These calculated values have been blurred a little, so none is exact

baddeleyite-type HfO2, N at the O position adjacent to C at the O position | approximate HSE06 (remark: a level of C_O–N_O may be missing) | triple donor level (+3/+2) above E_v: 3.13 eV
α-quartz SiO2 (space group P3221, No. 154), interstitial H adjacent to a vacancy on the Si sublattice | approximate HSE06 (remark: v_Si–H_i(-1) may not be converged) | double acceptor level (−1/−2) above E_v: 4.59 eV
MgO, vacancy on the Mg sublattice adjacent to F at the O position | approximate HSE06 | donor level (+1/0) above E_v: 0.24 eV
hafnon (HfSiO4), vacancy on the Hf sublattice | approximate HSE06 (remark: the host may rearrange around v_Hf(+2); the host may rearrange around v_Hf(+1)) | double donor level (+2/+1) above E_v: 1 eV
cubic ZnS, interstitial H adjacent to Na at the Zn position | approximate HSE06 | transition level (0/−2) above E_v: 3.25 eV
sapphire (Al2O3), vacancy on the O sublattice adjacent to a vacancy on the Al sublattice | approximate HSE06 | donor level (+1/0) above E_v: 1.6 eV
InGaZnO4 (space group P2/m, No. 10), N at the O position adjacent to Li at the Zn position, alloy in an ordered configuration | approximate HSE06 | transition level (+3/−1) above E_v: 1.21 eV
zinc-blende CdTe (space group F-43m), Cl on Te's site next to a vacancy of Te | approximate HSE06 (remark: the host may rearrange around Cl_Te–v_Te(+1); the host may rearrange around Cl_Te–v_Te(-1)) | transition level (+1/−1) above E_v: 1.03 eV